# Learned estimates of DFT results for possibly hypothetical materials (not simulated directly)

Mn11Si6Ni10Sn24Pd6 (P-4m2, tetragonal); ML-r²SCAN; bulk modulus K 94 GPa
K2AgSb (Cmcm), N on Sb's site; ML-r2SCAN+rVV10 with HSE06 band edges (remark: further charges may be stable); (0/-) level relative to the valence band maximum 1.65 eV
interface between Al0.6Si0.4O1.7 and Ge7Sn; ML-r2SCAN with hybrid band edges (remark: a learned potential made the glass; this method failed a lab check); electron tunneling barrier 3.92 eV
CaBa6ZnO8 (P21, monoclinic), evaluated at temperature T = 300 K; ML-r²SCAN; lattice thermal conductivity without isotope scattering 1.31 W m-1 K-1